Predictions of a model fitted to DFT (not first-principles results)

ML-r²SCAN+U+rVV10 predicts that ordered CoBr₁.₅Cl₁.₅ (space group P31m) has a formation energy from the elements of -0.57 eV per atom.
ML-r2SCAN predicts that In₃Ca₂ (space group Immm) has a shear elastic modulus of 25.0 GPa.
ML-LDA gives InMoAs2 (space group P-6m2) a formation energy from the elements of -0.16 eV per atom.
ML-r2SCAN predicts that amorphous La₀.₅₅Al₀.₃₅P₀.₁ (remark: a learned potential made the glass) has a formation energy relative to the pure elements of -0.46 eV per atom.
ML-r²SCAN+rVV10 gives amorphous Zr₀.₅₁Y₀.₄₉O₁.₇₅ (remark: a learned potential made the glass) a formation energy relative to the pure elements of -3.77 eV per atom.
ML-r2SCAN predicts that SnZrSc₂O₆ (space group R3) (remark: without LO-TO splitting) has an ω_max(Γ) of 659 cm⁻¹.
ML-r2SCAN predicts that Al₃Ca₄P (space group Pmm2) has a predicted electronic band gap of 0.00 eV.
ML-HSE06 gives N on Se's site in Ba2SeS (space group R-3m) (remark: further charges may be stable) an E(0/-1) - E_VBM of 1.92 eV.
ML-r2SCAN gives a (102) slab of SnTi₄Sc₄SbC₂ (space group Pmm2) a surface energy γ of 1.63 J m-2.
ML-r2SCAN gives amorphous In₀.₄₃Zn₀.₃₁P₀.₂₆O₁.₆ (remark: a learned potential made the glass) a static k value of 11.8.
ML-r2SCAN gives Ta₆Zr₉Th₂C₁₆ (space group Pmmm) a shear elastic modulus of 164 GPa.
ML-r²SCAN+rVV10 with HSE06 band edges predicts that interstitial Si in Bi2SiSe4 (space group R-3m) (in the growth that favours it most) (remark: further charges may be stable) has an energy of defect formation with the Fermi level at the gap centre of 0.28 eV.
ML-r²SCAN+rVV10 with HSE06 band edges gives P63/mmc TlInS2(0001) on I4/mmm BaO2(001) a hole barrier from TlInS₂ into BaO₂ of 1.70 eV.
ML-r2SCAN predicts that a (010) slab of CuNd₂Ge₂O₈ (space group Cm) (remark: 4f levels left out) has an ionization energy of 6.22 eV.
ML-r2SCAN gives SnCo₄S₈ (space group F-43m) a predicted electronic band gap of 0.50 eV.
ML-HSE06 gives Fr2NaTlCl6 (space group Fm-3m) a predicted electronic band gap of 3.15 eV.
ML-r2SCAN predicts that a (110) slab of Os₂HfCa (space group Fm-3m) has a surface energy γ of 1.48 J m-2.
ML-RPBE predicts that a (010) slab of Mo₁₀Ti₃KTe₂₆ (space group Pm) has an E_ads of OH (RPBE) of 0.16 eV.
ML-HSE06 with spin–orbit coupling predicts that Ga₀.₆₂₅Al₀.₃₇₅Sb/In₀.₂₅Ga₀.₇₅As₀.₀₆₂₅Sb₀.₉₃₇₅, coherently strained to (001)-oriented InP (remark: this method failed a lab check) has a hole barrier from Al₀.₃₇₅Ga₀.₆₂₅Sb into In₀.₂₅Ga₀.₇₅As₀.₀₆₂₅Sb₀.₉₃₇₅ of -0.21 eV.
ML-r²SCAN+rVV10 predicts that amorphous P₀.₅As₀.₂₆S₀.₁₄Se₀.₁ (remark: a learned potential made the glass) has a ρ of 3.39 g/cm³.
ML-r2SCAN predicts that the (111) surface of Sc3AsS3 (space group Pm-3m) has a surface energy γ of 0.86 J m-2.
ML-r²SCAN+rVV10 with HSE06 band edges gives the 1L MoS₂/Co(0001) interface (remark: this method failed a lab check) an electron Schottky barrier of 0.68 eV.
ML-r²SCAN+rVV10 gives amorphous Se₀.₆₄S₀.₂₃W₀.₁P₀.₀₃ (remark: a learned potential made the glass) an E of 13.7 GPa.
an ML model of the study of adsorption in HSE06+D4 (starting from r²SCAN's structures) predicts that a (010) slab of Zn₂Pd₈Sb (space group C2/m) has an energy change on sulfur adsorption using the HSE06 hybrid functional with Grimme's D4 dispersion of -1.44 eV.
ML-PBEsol predicts that a (104) slab of PtMoTi₂ (space group P4/mmm) has a surface energy γ of 2.44 J m-2.
ML-r2SCAN predicts that Hf2V3Pt (space group R-3m) has a predicted electronic band gap of 0.00 eV.
ML-r²SCAN with HSE06 band edges predicts that Mg on Cu's site in CuAsSbO6 (space group P-31c) (remark: further charges may be stable) has an E(+1/0) - E_VBM of 1.96 eV.
ML-r²SCANh predicts that CdZnSr₂O₄ (space group C2/c) (remark: without LO-TO splitting) has an ω_max(Γ) of 603 cm⁻¹.
ML-r²SCAN+U predicts that the neutral lanthanum vacancy (V_La) in CrLaSeO₆ (space group P-31c) (in the lanthanum-rich limit) has a ΔEf of 12.98 eV.
ML-r²SCAN+rVV10 gives cubic HfN(100) on top of cubic K₂SnCl₆(110) (remark: this method failed a lab check) an ideal work of separation of 1.66 J m-2.
ML-r2SCAN gives Ta12O29(AsO4) (space group C2) a formation energy from the elements of -2.90 eV per atom.
ML-HSE06 predicts that Nd₅Si₃O₁₂N (space group I-4) (remark: 4f levels left out) has a predicted electronic band gap of 4.30 eV.